{"formula": "Ag alloyed with H (T = 600 K)", "xc": "ML-DFT (r2SCAN)", "free energy of segregation to grain boundaries [eV]": 0.00}
{"formula": "Na2Cu2Si4O11", "sg": "P-1", "case": "neutral V_O center, O-rich", "xc": "ML-DFT (r2SCAN)", "formation energy [eV]": 4.43}
{"formula": "BaBi7O", "sg": "P-3m1", "case": "(10-11) surface plane", "xc": "ML-DFT (r2SCAN)", "work function [eV]": 4.02}
{"formula": "RuNb2O6", "sg": "I4/mmm", "xc": "ML-hybrid DFT (HSE06)", "estimated band gap [eV]": 0.48}
{"formula": "Be2AlP5", "sg": "Pbam", "xc": "ML-HSEsol", "remark": "without LO-TO splitting", "highest zone-center phonon [cm-1]": 632}
{"formula": "P63/mmc Ti2AlC(0001) on P213 CoSi(110), fit 3", "xc": "ML-r2SCAN+rVV10", "remark": "this method failed a lab check", "work of separation [J/m²]": 4.46}
{"formula": "single-layer Sb2Te3 supported on VTe2", "xc": "ML-r2SCAN+rVV10", "unrelaxed work of separation [J/m²]": 0.27}
{"formula": "crystalline BiPd on amorphous HfO2", "xc": "ML-DFT (r2SCAN)", "remark": "a learned potential made the glass", "unrelaxed work of separation [J/m²]": 0.22}
{"formula": "cubic NiAl(110)/CaFe2O4-type SrIn2O4(100)", "xc": "ML-r2SCAN+rVV10 with HSE06 band edges", "remark": "this method failed a lab check", "electron barrier [eV]": 0.23}
{"formula": "Zr6Mn4SnPd4", "sg": "P-6", "xc": "ML-DFT (r2SCAN)", "formation energy [eV/atom]": -0.44}
{"formula": "Fr2AmF6", "sg": "P-3m1", "xc": "ML-r2SCAN and HSE06", "static dielectric constant": 7.7}
{"formula": "InTiGaSe glass (atomic ratio In:Ti:Ga:Se = 17:14:12:57)", "xc": "ML-r2SCAN+rVV10", "remark": "a learned potential made the glass", "Young's modulus [GPa]": 38.3}
{"formula": "Cu24PaAs7S32", "sg": "P-42m", "case": "(110) surface plane", "xc": "ML-DFT (r2SCAN)", "surface energy [J/m2]": 0.29}
{"formula": "Cs2KGe3Sb3", "sg": "P2_1", "xc": "ML-r2SCAN+rVV10", "shear modulus [GPa]": 8.1}
{"formula": "Zr4V2Ni2PdRh", "sg": "I4/mmm", "xc": "ML-DFT (r2SCAN)", "plasma frequency [eV]": 2.98}
{"formula": "MgZr2C3", "sg": "Pnma", "case": "(201) surface plane", "xc": "ML-DFT (r2SCAN)", "adsorption energy of OH by r2SCAN [eV]": -1.94}